Machine-learning estimates, not calculations

crystal	functional	remark	work of separation [J/m²]
PdSb2(110) (Pa-3)/IrO2(100) (P4_2/mnm) junction	ML-estimated r2SCAN+rVV10	-	1.94
Ir3Ge7(110) (Im-3m)/CsAu(110) (Pm-3m) junction	ML-estimated r2SCAN+rVV10	this method failed a lab check: work of separation	1.19
Ti3AlC2(0001) (P6_3/mmc)/ZrO2(001) (P4_2/nmc) junction	ML-estimated r2SCAN+rVV10	this method failed a lab check: work of separation	3.2
NbP(001) (I4_1md)/MoO3(100) (Pnma) junction	ML-estimated r2SCAN+rVV10	this method failed a lab check: work of separation	2.55
LaGa2(10-11) (P6/mmm)/ZnSnP2(101) (I-42d) junction	ML-estimated r2SCAN+rVV10	this method failed a lab check: work of separation	1.45
I4/mmm Ca4Bi2O(001) on Fm-3m PbS(100)	ML-estimated r2SCAN+rVV10	-	0.58
Y(0001) coating on Zr-terminated CaZrO3(010)	ML-estimated r2SCAN+rVV10	this method failed a lab check: a work of adhesion's change between two substrates	1.91
P63/mmc PdTe(10-10) on Cmcm CaAg(001)	ML-estimated r2SCAN+rVV10	-	1.77
CuTe(001) (Pmmn)/Ti8Se3(001) (C2/m) junction	ML-estimated r2SCAN+rVV10	-	1.55
Zr2InN(10-10) (P6_3/mmc)/ZnO(10-10) (P6_3mc) junction	ML-estimated r2SCAN+rVV10	this method failed a lab check: work of separation	1.78
Cu2SnTe3(010) (Imm2)/PdGe(011) (Pnma) junction	ML-estimated r2SCAN+rVV10	-	1.08
LaH2(110) (Fm-3m)/SrTl(110) (Pm-3m) junction	ML-estimated r2SCAN+rVV10	-	1.24